| Formula | Symmetry | System | Method | Remark | Result |
|---|---|---|---|---|---|
| orthorhombic Mn$_2$Nb$_6$V | Cmc2$_1$, orthorhombic | - | ML-HSE06 | - | predicted energy band gap 0.00 eV |
| TiAl$_3$ (112) (I4/mmm)/MgAl$_2$O$_4$ (100) (Fd-3m) stack | - | - | ML-r2SCAN+rVV10 with HSE06 band edges | this method failed a lab check | electron Schottky barrier 2.75 eV |
| orthorhombic AgCrSe$_3$Sn | Cmcm, orthorhombic | V$_{\mathrm{Sn}}$ migration, ion charge: 2, path: the easiest | ML-r2SCAN on a learned potential's paths | - | migration barrier E$_m$ 1.07 eV |
| triclinic Cr$_7$Nd$_8$NiO$_{24}$ | P-1, triclinic | - | ML-r2SCAN+U | - | conduction-band effective mass 4.3 m_0 |